Y2HgSe4 (Fd-3m) by ML-r²SCAN => cohesive energy 4.3 eV atom⁻¹
In2Y2SrGe2Te3 (Cm) by ML-r2SCAN+rVV10 => cohesive energy 4.2 eV atom⁻¹
Bi2Tl (P6/mmm) by ML-r²SCAN => cohesive energy 2.2 eV atom⁻¹
TiHf2KP4 (R-3m) by ML-r²SCAN => cohesive energy 5.2 eV atom⁻¹
Fe6Hf3Si2 (Im-3m) by ML-r²SCAN => cohesive energy 5.5 eV atom⁻¹
SrGeAs2O5 (P2_1/c) by ML-r²SCAN => cohesive energy 4.7 eV atom⁻¹
PdPbLi4O6 (C2) by ML-r²SCAN => cohesive energy 4.0 eV atom⁻¹
BiBeSr2P (Cmc2_1) by ML-r2SCAN+rVV10 => cohesive energy 3.7 eV atom⁻¹
LaSiAlN (P3m1) by ML-r²SCAN => cohesive energy 5.1 eV atom⁻¹
C16H12Sr2O6Zn (P-1) by ML-r2SCAN+rVV10 => cohesive energy 5.4 eV atom⁻¹
UCdO4 (R-3m) by ML-r²SCAN => cohesive energy 5.7 eV atom⁻¹
K4OIBr (I4mm) by ML-r2SCAN+rVV10 => cohesive energy 2.9 eV atom⁻¹
OsDy2LiO6 (P2_1/c) by ML-r²SCAN => cohesive energy 6.3 eV atom⁻¹
BaCuMg2 (P4/mmm) by ML-r²SCAN => cohesive energy 2.3 eV atom⁻¹
C8H10CuN4O6 (P-1) by ML-r2SCAN+rVV10 => cohesive energy 4.8 eV atom⁻¹
MgHgAu4O8 (Pbcn) by ML-r²SCAN => cohesive energy 3.3 eV atom⁻¹
NdY3Ag4Ge4 (P422) by ML-r²SCAN => cohesive energy 4.2 eV atom⁻¹
InLuS2 (R-3m) by ML-r2SCAN+rVV10 => cohesive energy 4.9 eV atom⁻¹
Cs2CuSe2 (Cmc21) by ML-r2SCAN+rVV10 => cohesive energy 3.1 eV atom⁻¹
Nb9Sb2AsN12 (Cmcm) by ML-r²SCAN => cohesive energy 6.1 eV atom⁻¹
ordered Cd0.25Zn0.75Te (R3m) by ML-r2SCAN+rVV10 => cohesive energy 2.5 eV atom⁻¹
ordered Cs0.5Li0.5HfC (C2) by ML-r2SCAN+rVV10 => cohesive energy 5.6 eV atom⁻¹
Ag2Ni4O (I4/mmm) by ML-r²SCAN => cohesive energy 3.9 eV atom⁻¹
ordered Ba0.5Sr0.5Y2Sn0.5Ge1.5 (P-4m2) by ML-r²SCAN => cohesive energy 4.3 eV atom⁻¹